Surrogate-model predictions

Q: What does ML-HSE06 give for interstitial Cu next to interstitial vanadium (V, which isn't a vacancy) in diamond cubic Si in Fd-3m?
A: The pair binding energy (energy released on pairing) for n-type limit, E_F = E_c is 0.93 eV.

Task: estimate the estimated HSE06 result for the nearest-neighbour configuration of one Ti atom in place of a host Al atom and Li occupying one Al site in theta-Al2O3.
Answer: binding energy evaluated at the valence band's top -0.22 eV

Q: What does ML-predicted HSE06 give for the Mn_i-Na_i complex in 3C-SiC?
A: The binding energy with the Fermi level at the conduction band's bottom is 0.36 eV.

Q: What does ML-estimated HSE06 give for the 1NN complex of one Ti atom in place of a host Hf atom with a single B atom replacing Hf in HfO2 in Pca21?
A: The binding energy (attraction positive) for B_Hf(0) + Ti_Hf(0) → B_Hf–Ti_Hf(0) is 0.38 eV.